Calculated results with some random noise added

approximate HSE06 run on cubic diamond (C), complex of a tin atom occupying a carbon site and a hydrogen atom at an interstitial site finished: thermodynamic charge transition level (+1/0) from the valence band = 2.63 eV